These calculated values have been blurred a little, so none is exact

Compound	Symmetry	System	Theory	Remark	Result
bixbyite In2O3	-	N_O-Zn_In complex	approximate HSE06	-	binding energy of the complex formed via N_O(+3) + Zn_In(-1) → N_O–Zn_In(+2) 2.57 eV
wurtzite GaN	-	1NN complex of Mg on the Ga sublattice with the C-on-N substitution	approximate HSE06	-	complex binding energy for total charge -2 -1.21 eV
ZnSe	F-43m	In_Zn–V_Zn pair carrying total charge -1, zinc-blende	approximate HSE06	-	energy barrier for diffusion (excluding formation) (in all three dimensions) 1.15 eV
monoclinic HfO2	P21/c	Sn atom occupying a Hf site paired with an extra, interstitial H atom	approximate HSE06	-	binding energy evaluated at the conduction band's bottom -0.23 eV
4H-SiC	P63mc	nearest-neighbor pair of a F atom at an interstitial site and an Al_Si substitution	approximate HSE06	-	association energy for Al_Si(-1) + F_i(+1) → Al_Si–F_i(0) 1 eV
MgO	Fm-3m	nearest-neighbor pair of Li replacing a Mg atom and an Al atom occupying a Mg site	approximate HSE06	-	+1/0 transition level relative to the CBM (downward) 6.29 eV
HfZrO4	Pc	vacancy left by a missing O atom directly beside an empty Zr lattice site, an ordered alloy	approximate HSE06	the host may rearrange around v_O–v_Zr(0); v_Zr can rearrange into a lower defect	complex binding energy for total charge 0 1.69 eV
alpha-Al2O3	R-3c	C_O-Cl_O pair	approximate HSE06	C_O–Cl_O(-1) has rearranged away from the named sites	ε(0/-1) − E_V 4.16 eV
rutile TiO2	P42/mnm	fluorine on the oxygen site next to magnesium in place of one titanium atom	approximate HSE06	sensitive to the host's soft mode	binding energy with pair and constituents neutral 2.75 eV
beta-Si3N4	-	Al at a site normally held by Si as a nearest neighbour of Si substituting for N	approximate HSE06	-	binding energy (positive if they attract) (Al_Si(-1) + Si_N(-1) → Al_Si–Si_N(-2)) -1.01 eV
zinc-blende GaAs	-	As_Ga substitution paired with sulfur replacing an arsenic atom	approximate HSE06	-	energy released by the reaction As_Ga(0) + S_As(+1) → As_Ga–S_As(+1) 1.09 eV
monoclinic ZrO2	-	nearest-neighbour configuration of the Mg_Zr substitutional defect and the V_O defect	approximate HSE06	-	binding energy (positive if they attract) (Mg_Zr(-2) + v_O(+2) → Mg_Zr–v_O(0)) 1.83 eV
wurtzite AlN	P63mc	Li on the Al sublattice as a nearest neighbour of Zn occupying one Al site	approximate HSE06	-	energy gain upon Li_Al(-2) + Zn_Al(-1) → Li_Al–Zn_Al(-3) -1.48 eV
silicon	-	Bi-on-Si substitution adjacent to the S_Si substitutional defect	approximate HSE06	-	binding energy of the complex formed via Bi_Si(+1) + S_Si(0) → Bi_Si–S_Si(+1) 1.35 eV
α-quartz SiO2	-	Ga on Si's site next to interstitial Na	approximate HSE06	-	+1/0 thermodynamic level (from VBM) -0.09 eV
h-BN	P63/mmc	single H interstitial next to an extra H atom between lattice sites	approximate HSE06	-	complex binding energy for total charge 0 2.55 eV
Y2O3	-	mobile interstitial Zr with charge +4, bixbyite	approximate HSE06	r2SCAN's barrier changed by -0.51 eV from the smaller supercell to the larger, so it may not be converged in the cell's size; In r2SCAN a form with the displaced host atom further from the guest, or the host further rearranged, lies up to 0.5 eV below the lowest compact form	diffusion barrier (in all three dimensions) 1.08 eV
hexagonal La2O3	-	Hf_La-V_O pair	approximate HSE06	-	binding energy for Hf_La(-1) + v_O(-2) → Hf_La–v_O(-3) 0.14 eV